Estimates from a network trained on simulations for materials that may not exist (not calculations):

wurtz-stannite Cu2CdSiSe4 by ML-r2SCAN meta-GGA => C66 23.4 GPa
YAl4SiHgPt [P1] by ML-r2SCAN meta-GGA => C66 54.6 GPa
tetragonal Ca2Sn2O5Cl2 [I4/mmm] by ML-r2SCAN+U and HSE06 => C66 76.1 GPa
orthorhombic Cd4Sn3BiP4 [Pmmm] by ML-r2SCAN+rVV10 => C66 24.0 GPa